{"compound": "bilayer NbTe2I2", "method": "ML-r²SCAN+rVV10", "remark": "this method failed a lab check", "interfacial work of separation [J m-2]": 0.24}
{"compound": "amorphous Sb26Te53Se21", "method": "ML-r²SCAN+rVV10", "remark": "a learned potential made the glass", "energy of formation [eV/atom]": 0.0}
{"compound": "BaIn3BiO6 (111) surface", "space_group": "C2/c", "method": "ML-r²SCAN+rVV10", "E_vac − E_F [eV]": 3.6}
{"compound": "cubic Cs2TeCl6(100) grown on β-FeSi2(010)", "method": "ML-r²SCAN+rVV10", "remark": "this method failed a lab check", "separation work [J m-2]": 0.3}
{"compound": "Ca3Zr3Ag2Pd6", "space_group": "P2221", "method": "ML-r2SCAN", "compression modulus [GPa]": 94}
{"compound": "Cs4Ho3BiTe8", "space_group": "R-3m", "system": "V_Ho[0] defect, holmium-rich environment", "method": "ML-r²SCAN+rVV10", "E_f [eV]": 7.3}
{"compound": "Ca2ZnO3 (10-12) surface", "space_group": "P-3m1", "system": "from the bulk band edges", "method": "ML-r2SCAN", "ionization energy [eV]": 4.6}
{"compound": "Ni2Ge/GaN(10-10) metal-semiconductor junction", "method": "ML-r²SCAN with HSE06 band edges", "remark": "this method failed a lab check", "E_c − E_F at the interface [eV]": 1.1}
{"compound": "C4H5CdN2O4As", "space_group": "P21/c", "method": "ML-r²SCAN+rVV10", "hole mass [m_e]": 5}
{"compound": "Th3IrCd3", "space_group": "Fd-3m", "method": "ML-r2SCAN", "E_f [eV/atom]": -0.4}
{"compound": "La2Hf2O7", "space_group": "Fd-3m", "system": "Cl on O's site", "method": "an ML model of the study of a defect (r²SCAN, against HSE06's band edges)", "remark": "further charges may be stable", "defect formation enthalpy at mid-gap E_F under the growth conditions most favourable to the defect [eV]": 0.7}
{"compound": "Cd4TeOS2", "space_group": "I-42m", "system": "Br_S defect", "method": "ML-HSE06", "remark": "further charges may be stable", "ε(1+/0) − E_v [eV]": 1.1}
{"compound": "Ba6Y6Bi2Mo3", "space_group": "P21", "method": "ML-r2SCAN", "modulus of rigidity [GPa]": 14}
{"compound": "BaMg16Sc8Ga2Ru", "space_group": "P4/mmm", "method": "ML-r2SCAN", "E_f [eV/atom]": -0.2}
{"compound": "HgAl2GeSb4", "space_group": "I-42m", "method": "ML-r²SCAN and r²SCAN+rVV10", "static ε_r": 17}
{"compound": "HfGa3/InGaAs2(001) metal-semiconductor junction", "method": "ML-r2SCAN", "energy per unit interface area [J m-2]": 0.8}
{"compound": "FrCl2", "space_group": "I4/mmm", "method": "ML-r²SCAN+rVV10", "remark": "without LO-TO splitting", "highest phonon wavenumber at q = 0 (without LO–TO splitting) [cm-1]": 304}
{"compound": "Ca2Sb3O9 (100) surface", "space_group": "I23", "method": "ML-r2SCAN", "E_vac − E_F [eV]": 4.6}
{"compound": "La2Pu2O7", "space_group": "Fd-3m", "method": "ML-HSE06, on the structure from r²SCAN+U", "ion-clamped dielectric constant": 4.4}
{"compound": "La2TaSe6", "space_group": "C2/m", "method": "ML-r²SCAN+D4", "E_f [eV/atom]": -1.6}
{"compound": "Y2CoS", "space_group": "Cmcm", "system": "(112) surface", "method": "ML-r2SCAN", "r2SCAN-calculated adsorption energy E_ads for HCOO [eV]": -3.8}
{"compound": "Ta2Co6B (211) surface", "space_group": "Fm-3m", "method": "ML-r2SCAN", "E_vac − E_F [eV]": 4.6}
{"compound": "TaNbGe2P6", "space_group": "P-1", "method": "ML-r²SCAN+rVV10", "predicted band-gap energy [eV]": 0.0}
{"compound": "Co5Ni (10-10) surface", "space_group": "P-62m", "method": "ML-r2SCAN", "specific surface energy [J m-2]": 2.5}
{"compound": "cubic Ca3SnO(100)/rhombohedral Al2O3(0001)", "method": "ML-r²SCAN+rVV10 with HSE06 band edges", "valence band lineup (film measured from the substrate) [eV]": 5.9}
{"compound": "Sn-doped Cu at 400 K", "method": "ML-r2SCAN", "grain-boundary segregation free energy ΔG_seg [eV]": -0.6}
{"compound": "Cmcm Zr3AlN(001) on Pm-3m SrTiO3(100)", "method": "ML-r²SCAN+rVV10", "remark": "this method failed a lab check", "separation work [J m-2]": 2.5}
{"compound": "largely disordered La3Cr electrode on a-SiO2", "method": "ML-r2SCAN", "remark": "a learned potential made the glass", "unrelaxed W_ad [J m-2]": 3.3}
{"compound": "Ga7Se10", "space_group": "R32", "system": "F_Se defect, in the growth regime where the defect forms most readily", "method": "ML-r²SCAN+rVV10 with HSE06 band edges", "remark": "further charges may be stable", "formation energy with the Fermi level at midgap [eV]": 1.2}
{"compound": "amorphous Si4Se96", "method": "ML-r²SCAN+rVV10", "remark": "a learned potential made the glass", "energy of formation [eV/atom]": 0.0}
{"compound": "SrHfNb2O8", "space_group": "C2/m", "method": "ML-r2SCAN", "m_e* [m_e]": 1.6}
{"compound": "a-Zr0.6Ga0.4O1.8 gate dielectric on GaN", "method": "ML-r²SCAN with hybrid band edges", "remark": "a learned potential made the glass; this method failed a lab check", "conduction band offset (CBO, barrier for electrons) [eV]": 1.4}